- HgK₃I₅ (Pbca, no. 61): ML-r2SCAN, of the electrons alone, at long wavelengths optical anisotropy Δn 0.041
- a-GeYZrOxNy (Ge:Y:Zr = 78:11:11, O:N = 93:7): ML-r2SCAN with HSE06's shift (remark: a learned potential made the glass; this method failed a lab check) real part of the refractive index at 633 nm 1.825